Rough figures, taken from calculations and perturbed at random

compound	symmetry	system	theory	remark	result
monoclinic HfO2	-	nearest-neighbor pair of Sr replacing a Hf atom and S replacing an O atom	approximate HSE06	-	ε(+2/0) referenced to the valence band edge 2.66 eV
diamond cubic Si	Fd-3m	Au_Si-Te_Si complex	approximate HSE06	-	transition level above valence band (+1/0) 0.06 eV
α-Al2O3	-	N-on-O substitution adjacent to the Hf_Al substitutional defect	approximate HSE06	-	position of the +2/+1 level above the VBM 1.35 eV
4H-SiC	P63mc	substitutional C on the Si sublattice paired with a N_i interstitial	approximate HSE06	C_Si–N_i(0) can rearrange into a lower defect; C_Si–N_i(-1) can rearrange into a lower defect; C_Si–N_i can rearrange into a lower defect	0/-1 ionization level above the VBM 1.98 eV
HfZrO4	Pc	complex of magnesium at a hafnium site and nitrogen replacing an oxygen atom, an ordered alloy	approximate HSE06	the host may rearrange around Mg_Hf–N_O(0)	transition level for +2/0 relative to the VBM 2.17 eV
monoclinic ZrO2	P21/c	O_i-O_i complex	approximate HSE06	-	energy of the -2/-4 transition above the valence band top 2.73 eV
hexagonal BN	-	substitutional B on the N sublattice paired with a H interstitial	approximate HSE06	B_N–H_i(-3) may not be converged; at or just beyond a band edge in HSE06	-1/-3 level, VBM-referenced 5.76 eV
2H-MoS2	-	O on S's site next to Re on Mo's site	approximate HSE06	at or just beyond a band edge in HSE06	position of the 0/-1 level above the VBM 1.75 eV
cubic In2O3	-	vacant O site in the first coordination shell of C occupying one O site	approximate HSE06	C_O–v_O(+6) may not be converged; the host may rearrange around C_O–v_O(+4)	transition level above valence band (+6/+4) 1.64 eV
β-Si3N4	-	complex of the N monovacancy and the B_Si substitutional defect at nearest-neighbour separation	approximate HSE06	B_Si–v_N(-2) has rearranged away from the named sites; B_Si–v_N(-4) can rearrange into a lower defect; the host may rearrange around B_Si–v_N(-4); B_Si–v_N(-4) may not be converged	thermodynamic charge transition level (-2/-4) from the valence band 5.6 eV